{"compound": "cubic GeTe(110) deposited on CuGaS2(101)", "method": "ML-r2SCAN+rVV10 with HSE06 band edges", "valence offset (film less substrate) [eV]": 0.97}
{"compound": "V2O5(001) deposited on WS2(0001)", "method": "ML-r2SCAN+rVV10 with HSE06 band edges", "valence offset (film less substrate) [eV]": -2.49}
{"compound": "F-43m InSb(110) on I41/amd ScPO4(100)", "method": "ML-r2SCAN+rVV10 with HSE06 band edges", "valence offset (film less substrate) [eV]": 4.37}
{"compound": "BeS(100) deposited on Sr4As2O(001)", "method": "ML-r2SCAN+rVV10 with HSE06 band edges", "valence offset (film less substrate) [eV]": -1.64}
{"compound": "P-3m1 MgBe2N2(0001) on Pc Ag2ZnSiS4(010)", "method": "ML-r2SCAN+rVV10 with HSE06 band edges", "valence offset (film less substrate) [eV]": 0.50}
{"compound": "Fm-3m NaF(100) on P42/mnm MgF2(110)", "method": "ML-r2SCAN+rVV10 with HSE06 band edges", "valence offset (film less substrate) [eV]": 1.01}
{"compound": "CrBr3(0001) deposited on InOF(011)", "method": "ML-r2SCAN+rVV10 with HSE06 band edges", "valence offset (film less substrate) [eV]": 0.43}
{"compound": "ScVO4(101) deposited on YPO4(110)", "method": "ML-r2SCAN+rVV10 with HSE06 band edges", "valence offset (film less substrate) [eV]": 0.32}
{"compound": "TcP3(100) deposited on trigonal SiO2(10-10)", "method": "ML-r2SCAN+rVV10 with HSE06 band edges", "valence offset (film less substrate) [eV]": 3.65}
{"compound": "Na2HgO2(001) deposited on HgCdTe2(001) [zincblende (100)]", "method": "ML-r2SCAN+rVV10 with HSE06 band edges", "valence offset (film less substrate) [eV]": -0.52}
{"compound": "CsCl(110) deposited on Y3Al5O12(110)", "method": "ML-r2SCAN+rVV10 with HSE06 band edges", "valence offset (film less substrate) [eV]": -0.54}
{"compound": "cubic PbTiO3(100) deposited on Lu2O3(100)", "method": "ML-r2SCAN+rVV10 with HSE06 band edges", "valence offset (film less substrate) [eV]": 0.84}
{"compound": "Pa-3 PtP2(100) on P63/mmc InSe(0001)", "method": "ML-r2SCAN+rVV10 with HSE06 band edges", "valence offset (film less substrate) [eV]": -0.09}
{"compound": "c-BN(110) deposited on CuGaSe2(110)", "method": "ML-r2SCAN+rVV10 with HSE06 band edges", "valence offset (film less substrate) [eV]": -2.29}
{"compound": "ScF3(110) deposited on InGaP2(001) [zincblende (100)]", "method": "ML-r2SCAN+rVV10 with HSE06 band edges", "valence offset (film less substrate) [eV]": -6.15}
{"compound": "F-43m GaP(111)B on F-43m BP(111)B, fit 2", "method": "ML-r2SCAN+rVV10 with HSE06 band edges", "valence offset (film less substrate) [eV]": -0.45}